A fitted model's guesses for possibly hypothetical materials:

formula	symmetry	theory	valence-band density-of-states effective mass [m_0]
KNiAlF₆	Imma	ML-r2SCAN+U	11.6
C₁₀H₁₀CdCl₂N₂	P2₁/c	ML-r2SCAN+rVV10	5.9
Na₂PuAl₂Pb₄S₁₀	P-1	ML-r2SCAN	2.31
Mg₂Ca₃HfS₈	R-3m	ML-r2SCAN	2.94
Mn₅Co(PO₄)₆	P1	ML-r2SCAN+U	4.9
Zn₃GeCr₈S₁₆	R3m	ML-r2SCAN	3.61
RbBaTaSe₄	I4mm	ML-r2SCAN+rVV10	1.82
BaF₃	R-3m	ML-r2SCAN	12.0
TlSrH₂Br₈	P-1	ML-r2SCAN+U+rVV10	5.5
Hg₃WO₆	P-1	ML-r2SCAN+rVV10	3.50
CaSnP3S8	Cm	ML-r2SCAN+rVV10	4.7
C₂₀H₄₄Li₂N₄	P-1	ML-r2SCAN+rVV10	8.3
Ac₂MgO₄	Cmce	ML-r2SCAN	4.8
ZnInAlO₄	I-4	ML-r2SCAN+rVV10	7.8
Ca₂Co(SiO₃)F₅	P2₁/c	ML-r2SCAN+U	13.7
KAtBr4	I4/mcm	ML-r2SCAN+rVV10	17.0